Surrogate-model predictions

hexagonal close-packed Os(0001)/hexagonal TaB2(10-11) stack | estimated r²SCAN+rVV10 | W_sep: 4.2 J m-2
orthorhombic MoP2(010)/CsCl-type YAg(100) stack | estimated r²SCAN+rVV10 | W_sep: 3.3 J m-2
Fm-3m PaAs(100) on Fm-3m HoTe(100) | estimated r²SCAN+rVV10 | W_sep: 1.1 J m-2
tetragonal ZrS(001)/cubic CdS(100) stack | estimated r²SCAN+rVV10 (remark: this method failed a lab check: work of separation) | W_sep: 0.6 J m-2